# Output of a DFT surrogate for materials that may not exist (not first-principles results)

[ML-HSE06 hybrid DFT] C26H22N4O4 (P-1): predicted band gap = 3.06 eV
[ML-HSE06 hybrid DFT] Fr4Cs4KTlCl10 (P21): predicted band gap = 5.03 eV
[ML-HSE06 with spin–orbit coupling] Ga0.5Al0.5P/Al0.4375Ga0.5625As0.5P0.5 interface grown on GaAs(110) (remark: this method failed a lab check): electron barrier from the first layer into the second = 0.20 eV
[ML-r2SCAN+rVV10] C10H13ClN4O3 (P-1): mean electron effective mass = 7.6 m_e
[ML-r2SCAN meta-GGA] a-Si0.43Y0.38Al0.19O1.21N0.34 (remark: a learned potential made the glass): predicted gap with tail states = 3.65 eV
[ML-r2SCAN+rVV10] a-Nb8B9C83 (at.%, density 3.046 g/cm³) (remark: a learned potential made the glass): Young's modulus = 587 GPa
[ML-r2SCAN meta-GGA] BaAgZnO3 (I41/amd): bulk modulus = 97 GPa
[ML-r2SCAN meta-GGA] TiTe on ZnO(000-1): interface energy = -3.94 J/m²